| crystal | functional | remark | valence offset (film less substrate) [eV] |
|---|---|---|---|
| HfSe3(10-1)/Al5C3N(0001) heterojunction | ML-r2SCAN+rVV10 with HSE06 band edges | - | 0.37 |
| RuAl2(001)/YScO3(110) heterojunction | ML-r2SCAN+rVV10 with HSE06 band edges | - | 3.96 |
| RuAl2(001)/hexagonal MoTe2(0001) heterojunction | ML-r2SCAN+rVV10 with HSE06 band edges | - | 1.04 |
| ZnSe(110)/InPO4(001) heterojunction | ML-r2SCAN+rVV10 with HSE06 band edges | - | 1.39 |
| BaF2(111)/BiI3(0001) heterojunction | ML-r2SCAN+rVV10 with HSE06 band edges | - | -2.38 |
| TiO2(101) [I41/amd]/TbNiSb(110) heterojunction | ML-r2SCAN+rVV10 with HSE06 band edges | 4f levels left out | -3.34 |
| RbTmO2(0001)/InGaZnO4(11-20) heterojunction | ML-r2SCAN+rVV10 with HSE06 band edges | 4f levels left out | 2.23 |
| SnS(100)/KErS2(0001) heterojunction | ML-r2SCAN+rVV10 with HSE06 band edges | 4f levels left out | -0.81 |
| InGaSb2(100) [zincblende (110)]/Dy2O3(110) heterojunction | ML-r2SCAN+rVV10 with HSE06 band edges | 4f levels left out | 2.84 |
| CaZnF4(112)/BeO2H2(001) heterojunction | ML-r2SCAN+rVV10 with HSE06 band edges | - | -1.44 |
| CaSe(100)/Ba2In2O5(100) heterojunction | ML-r2SCAN+rVV10 with HSE06 band edges | - | -0.17 |
| LiO(0001)/Mg4Nb2O9(0001) heterojunction | ML-r2SCAN+rVV10 with HSE06 band edges | - | 1.19 |
| SnSe2(0001)/ScPO4(100) heterojunction | ML-r2SCAN+rVV10 with HSE06 band edges | - | 2.58 |
| GdVO4(110)/AlN(10-10) heterojunction | ML-r2SCAN+rVV10 with HSE06 band edges | 4f levels left out | -2.03 |
| CaMg2As2(0001)/ZrCl2(0001) heterojunction | ML-r2SCAN+rVV10 with HSE06 band edges | - | 0.67 |
| Pnma CaTiO3(001) on Pmc21 AlGaN2(010) [wurtzite (10-10)] | ML-r2SCAN+rVV10 with HSE06 band edges | - | -1.69 |
| CsAuCl3(001)/MgCl2(0001) heterojunction | ML-r2SCAN+rVV10 with HSE06 band edges | - | 3.96 |
| R-3m LaCuO2(01-12) on F-43m AlP(100) | ML-r2SCAN+rVV10 with HSE06 band edges | - | -1.31 |
| La2Hf2O7(110)/TlF(001) heterojunction | ML-r2SCAN+rVV10 with HSE06 band edges | - | -0.48 |
| I-4 ZnIn2Se4(100) on C2/m Ga2O3(100) | ML-r2SCAN+rVV10 with HSE06 band edges | - | 0.95 |
| R-3c AlF3(01-12) on I-42d CuAlTe2(001) | ML-r2SCAN+rVV10 with HSE06 band edges | - | -6.56 |
| trigonal GeO2(10-11)/InTaO4(010) heterojunction | ML-r2SCAN+rVV10 with HSE06 band edges | - | -0.58 |
| SrMnO3(100)/Bi2Te3(0001) heterojunction | ML-r2SCAN+rVV10 with HSE06 band edges | - | -1.16 |
| ZnSb(010)/GaAs(110) heterojunction | ML-r2SCAN+rVV10 with HSE06 band edges | - | 0.33 |
| rhombohedral BaTiO3(11-20)/ZnTe(110) heterojunction | ML-r2SCAN+rVV10 with HSE06 band edges | - | -2.95 |
| K2SO4(001)/tetragonal GeO2(100) heterojunction | ML-r2SCAN+rVV10 with HSE06 band edges | - | 1.90 |
| BaS3(001)/Ge4As2Te7(0001) heterojunction | ML-r2SCAN+rVV10 with HSE06 band edges | - | -1.92 |
| CrN(100)/Ba3P4(110) heterojunction | ML-r2SCAN+rVV10 with HSE06 band edges | - | -0.40 |
| F-43m ZnTe(110) on Pm-3m KZnF3(110) | ML-r2SCAN+rVV10 with HSE06 band edges | - | 3.92 |
| CoSb3(110)/hexagonal GaN(10-10) heterojunction | ML-r2SCAN+rVV10 with HSE06 band edges | - | 1.96 |
| Ba2ZnN2(001)/BaF2(110) heterojunction | ML-r2SCAN+rVV10 with HSE06 band edges | - | 6.13 |
| Pr2O2Te(103)/cubic C(110) heterojunction, fit 2 | ML-r2SCAN+rVV10 with HSE06 band edges | 4f levels left out | 0.73 |